Surrogate-model predictions

When Ge on Al's site next to interstitial Co in θ-Al2O3 in C2/m is calculated with ML-predicted HSE06, the E_bind for Ge(Al)′ + Co(i)^{•} ⇌ (Ge(Al)–Co(i))^{×} (positive if bound) is 1.24 eV.
When Cl on As's site next to Sc on Ga's site in zinc-blende GaAs in F-43m is calculated with ML-predicted HSE06, the E_bind for Fermi level in the middle of the gap (positive if bound) is 0.38 eV.
When the Ca–Nb complex (Ca(In)–Nb(In)) in zinc-blende indium monophosphide is calculated with ML-predicted HSE06, the E_bind for Fermi level at the conduction band minimum (positive if bound) is 0.06 eV.
We ran ML-predicted HSE06 on the C–N complex (C(Si)–N(i)) in zinc-blende SiGe in F-43m (long-range-ordered alloy) and found that its E_bind for C(Si)^{×} + N(i)^{•} ⇌ (C(Si)–N(i))^{•} (positive if bound) is 0.84 eV.
We ran estimated HSE06 on Ti on Hf's site next to interstitial Hf in HfO2 in Pca21 and found that its E_bind for Ti(Hf)^{×} + Hf(i)^{••••} ⇌ (Ti(Hf)–Hf(i))^{••••} (positive if bound) is 0.86 eV.
We ran surrogate HSE06 on the Ag–vacancy complex (Ag(C)–V(C)) in 4H-carborundum in P63mc and found that its E_bind for Fermi level in the middle of the gap (positive if bound) is 3.63 eV.
We ran ML-predicted HSE06 on the Al–Zn complex (Al(Zr)–Zn(Zr)) in HfZrO4 (hafnium zirconate) in Pc (long-range-ordered alloy) and found that its E_bind for Al(Zr)^{×} + Zn(Zr)^{•} ⇌ (Al(Zr)–Zn(Zr))^{•} (positive if bound) is 1.17 eV.
We ran ML-estimated HSE06 on Te on C's site next to a vacancy of C in C in Fd-3m and found that its E_bind for Te(C)^{×} + V(C)′′ ⇌ (Te(C)–V(C))′′ (positive if bound) is 10.82 eV.
We ran ML-estimated HSE06 on the B–B complex (B(Ga)–B(Ga)) in wurtzite gallium mononitride in P63mc and found that its E_bind for Fermi level in the middle of the gap (positive if bound) is -0.05 eV.
When Be on Ga's site next to Ta on Ga's site in β-Ga2O3 in C2/m is calculated with ML-estimated HSE06, the E_bind for neutral defects (positive if bound) is 3.24 eV.
We ran ML-predicted HSE06 on the Mo–Y complex (Mo(Zr)–Y(Zr)) in baddeleyite (zirconium oxide) and found that its E_bind for Mo(Zr)′ + Y(Zr)′ ⇌ (Mo(Zr)–Y(Zr))′′ (positive if bound) is -0.13 eV.
When the Cu–H complex (Cu(i)–H(i)) in low quartz (silicon(IV) oxide) is calculated with surrogate HSE06, the E_bind for neutral defects (positive if bound) is 4.11 eV.
When Sc on In's site next to interstitial F in InGaZnO4 in P2/m (an ordered alloy) is calculated with surrogate HSE06, the E_bind for Fermi level at the conduction band minimum (positive if bound) is 0.25 eV.
We ran surrogate HSE06 on the N–Nb complex (N(S)–Nb(Zn)) in zinc-blende ZnS and found that its E_bind for N(S)′ + Nb(Zn)^{•} ⇌ (N(S)–Nb(Zn))^{×} (positive if bound) is 0.95 eV.